Surrogate-model predictions

Formula & Space group & System & Method & Result \\
\hline
Si3N4 & - & mobile interstitial Cr, q = +3, β-phase & surrogate r2SCAN & migration barrier 0.51 eV \\
TiO2 & I41/amd & Te migration by the interstitial mechanism, anatase, charge +6 & ML-predicted r2SCAN & migration barrier 2.54 eV \\
HfO2 & Pca21 & Pd migration by the interstitial mechanism, polar orthorhombic, charge 0 & ML-predicted r2SCAN & kinetic barrier to long-range diffusion 1.2 eV \\
SiC & P63mc & 0 state of N on the C site paired with a C vacancy, 4H & ML-estimated r2SCAN & activation energy for migration 4.05 eV \\